amorphous Ni51Si49 oxynitride with 28% N | ML-r²SCAN+rVV10 (remark: a learned potential made the glass) | E 107 GPa
amorphous Mg62Ti38 oxide | ML-r²SCAN+rVV10 (remark: a learned potential made the glass) | E 123 GPa
amorphous Sn73Ba14Al13 oxide | ML-r²SCAN+rVV10 (remark: a learned potential made the glass) | E 107 GPa
69.3HfO2·19.6Sc2O3·11.1Al2O3 glass | ML-r²SCAN+rVV10 (remark: a learned potential made the glass) | E 147 GPa
Ge14Si73Te13 glass | ML-r²SCAN+rVV10 (remark: a learned potential made the glass) | E 77 GPa
Ge8Sb20Se72 glass | ML-r²SCAN+rVV10 (remark: a learned potential made the glass) | E 17 GPa
As10Sb42Te48 glass | ML-r²SCAN+rVV10 (remark: a learned potential made the glass) | E 22 GPa
Ge16Se32S52 glass | ML-r²SCAN+rVV10 (remark: a learned potential made the glass) | E 11 GPa